film of NiSi<sub>2</sub> on In<sub>2</sub>AsP(110) by ML-r²SCAN → interface energy 0.96 J/m²
film of BeAu on 6H-SiC(000-1) by ML-r²SCAN → interface energy 1.55 J/m²
film of Nb on diamond(111) by ML-r²SCAN → interface energy 2.57 J/m²
film of YIn<sub>3</sub> on Si(001), with segregated Cl by ML-r²SCAN → interface energy 0.37 J/m²
film of Zr<sub>5</sub>Ge<sub>3</sub> on ZnO(10-10) by ML-r²SCAN → interface energy -1.46 J/m²
Ti2N on ZnTe(001) by ML-r²SCAN → interface energy 0.95 J/m²
film of TiSi<sub>2</sub> on InAs(001) by ML-r²SCAN → interface energy 0.95 J/m²
film of Be on F-terminated diamond(001) by ML-r²SCAN → interface energy -2.48 J/m²